# Machine-learning estimates for possibly hypothetical materials

When the junction between Si1−xGex (x = 0.71875) and Si1−xGex (x = 0.9375), pseudomorphic on Si(001) is calculated with ML-HSE06 + spin-orbit coupling, the estimated E_g(Si0.28125Ge0.71875) is 0.63 eV.
We ran ML-HSE06 + spin-orbit coupling on the junction between InxGa1−xAs (x = 0.5) and InxAl1−xSb (x = 0.4375), pseudomorphic on GaAs0.4375Sb0.5625(110) and found that its estimated E_g(In0.5Ga0.5As) is 0.57 eV.
We ran ML-HSE06 + spin-orbit coupling on GaAs0.3125Sb0.6875/InAs0.125P0.875 on GaSb(001) and found that its estimated E_g(GaAs0.3125Sb0.6875) is 0.329 eV.
When the junction between Si0.0625Ge0.84375Sn0.09375 and InAs1−xSbx (x = 0.0625), pseudomorphic on Si0.5Ge0.5(001) is calculated with ML-HSE06 + spin-orbit coupling, the estimated E_g(Si0.0625Ge0.84375Sn0.09375) is 0.458 eV.